AlN (0001)A/Bi2Se3 (0001) junction; ML-r2SCAN+rVV10 with HSE06 band edges; valence band discontinuity ΔE_v (positive if higher in the film): -1.9 eV
MoSe2 (0001)/LaGaO3 (100) junction; ML-r2SCAN+rVV10 with HSE06 band edges; valence band discontinuity ΔE_v (positive if higher in the film): 2.2 eV
YScO3 (001)/SrMg2As2 (0001) junction; ML-r2SCAN+rVV10 with HSE06 band edges; valence band discontinuity ΔE_v (positive if higher in the film): -2.6 eV
Na2PtO2 (001)/BP (110) junction; ML-r2SCAN+rVV10 with HSE06 band edges; valence band discontinuity ΔE_v (positive if higher in the film): 0.3 eV
Si2N2O (010)/TiO2 (112) (I41/amd) junction; ML-r2SCAN+rVV10 with HSE06 band edges; valence band discontinuity ΔE_v (positive if higher in the film): 1.1 eV
HgF2 (111)/SrTiO3 (100) junction; ML-r2SCAN+rVV10 with HSE06 band edges; valence band discontinuity ΔE_v (positive if higher in the film): -1.3 eV
hexagonal GaN (10-10)/BP (111)B junction; ML-r2SCAN+rVV10 with HSE06 band edges; valence band discontinuity ΔE_v (positive if higher in the film): -1.8 eV
BaBr2 (101)/FeSi (110) junction; ML-r2SCAN+rVV10 with HSE06 band edges; valence band discontinuity ΔE_v (positive if higher in the film): -2.2 eV
Fm-3m RbH(100) on I-42d CuAlTe2(110); ML-r2SCAN+rVV10 with HSE06 band edges; valence band discontinuity ΔE_v (positive if higher in the film): -0.2 eV
ZrOS (110)/InSb (100) junction; ML-r2SCAN+rVV10 with HSE06 band edges; valence band discontinuity ΔE_v (positive if higher in the film): -2.6 eV
BaSnO3 (110)/Ba2ZnN2 (110) junction, lattice match 3; ML-r2SCAN+rVV10 with HSE06 band edges; valence band discontinuity ΔE_v (positive if higher in the film): -2.6 eV
Te (10-10)/CdTe (110) junction; ML-r2SCAN+rVV10 with HSE06 band edges; valence band discontinuity ΔE_v (positive if higher in the film): 0.6 eV
InGaAs2 (100) [zincblende (110)]/GeF2 (011) junction; ML-r2SCAN+rVV10 with HSE06 band edges; valence band discontinuity ΔE_v (positive if higher in the film): 2.2 eV
MgI2 (0001)/cubic CdS (100) junction; ML-r2SCAN+rVV10 with HSE06 band edges; valence band discontinuity ΔE_v (positive if higher in the film): -1.1 eV
MoO3 (100)/Bi2Se3 (0001) junction; ML-r2SCAN+rVV10 with HSE06 band edges; valence band discontinuity ΔE_v (positive if higher in the film): -2.8 eV
CaO (100)/cubic CdS (100) junction; ML-r2SCAN+rVV10 with HSE06 band edges; valence band discontinuity ΔE_v (positive if higher in the film): -0.6 eV
Sr3V2O8 (0001)/Al4C3 (0001) junction; ML-r2SCAN+rVV10 with HSE06 band edges; valence band discontinuity ΔE_v (positive if higher in the film): -3.5 eV
LaCrO3 (110)/Cd2GeAs4 (001) junction; ML-r2SCAN+rVV10 with HSE06 band edges; valence band discontinuity ΔE_v (positive if higher in the film): -1.7 eV
CuAlS2 (110)/Bi4Si3O12 (110) junction; ML-r2SCAN+rVV10 with HSE06 band edges; valence band discontinuity ΔE_v (positive if higher in the film): 1.9 eV
MnPS3 (001)/SiC (111)B (F-43m) junction, lattice match 2; ML-r2SCAN+rVV10 with HSE06 band edges; valence band discontinuity ΔE_v (positive if higher in the film): -1.2 eV
Mg2Ge (111)/GaAs (100) junction, lattice match 2; ML-r2SCAN+rVV10 with HSE06 band edges; valence band discontinuity ΔE_v (positive if higher in the film): 0.1 eV
Fm-3m Cs2ZrCl6(111) on Pnma YScO3(100); ML-r2SCAN+rVV10 with HSE06 band edges; valence band discontinuity ΔE_v (positive if higher in the film): -1.6 eV
R-3 MgPdF6(01-12) on F-43m YNiSb(100); ML-r2SCAN+rVV10 with HSE06 band edges; valence band discontinuity ΔE_v (positive if higher in the film): -3.5 eV
cubic ZnS (110)/RuIn3 (101) junction; ML-r2SCAN+rVV10 with HSE06 band edges; valence band discontinuity ΔE_v (positive if higher in the film): -1.6 eV
La4Ti3O12 (10-14)/Cs2S (100) junction; ML-r2SCAN+rVV10 with HSE06 band edges; valence band discontinuity ΔE_v (positive if higher in the film): -1.3 eV
Rb2SnCl6 (110)/hexagonal GaN (10-10) junction; ML-r2SCAN+rVV10 with HSE06 band edges; valence band discontinuity ΔE_v (positive if higher in the film): -2.2 eV
R3c LiNbO3(11-20) on Cm AlGa3N4(010) [wurtzite (11-20)]; ML-r2SCAN+rVV10 with HSE06 band edges; valence band discontinuity ΔE_v (positive if higher in the film): -1.9 eV
NaCl (100)/MnF2 (100) junction; ML-r2SCAN+rVV10 with HSE06 band edges; valence band discontinuity ΔE_v (positive if higher in the film): -1.0 eV
I41/a ZrGeO4(001) on Pnma CaSc2O4(001); ML-r2SCAN+rVV10 with HSE06 band edges; valence band discontinuity ΔE_v (positive if higher in the film): -0.9 eV
Rh2O3 (010)/C-type Nd2O3 (110) junction; ML-r2SCAN+rVV10 with HSE06 band edges (remark: 4f levels left out); valence band discontinuity ΔE_v (positive if higher in the film): 0.9 eV
Ag2SiS3 (10-1)/CdSiAs2 (110) junction; ML-r2SCAN+rVV10 with HSE06 band edges; valence band discontinuity ΔE_v (positive if higher in the film): -1.0 eV
F-43m ZnSe(110) on C2/c CaGa4O7(110); ML-r2SCAN+rVV10 with HSE06 band edges; valence band discontinuity ΔE_v (positive if higher in the film): 2.2 eV